Machine-learning estimates, not calculations

Crystal	Functional	Work of separation (WoS) [J/m2]
P63/mmc Pr(0001) on Fm-3m LaSb(100)	ML-r2SCAN+rVV10	1.51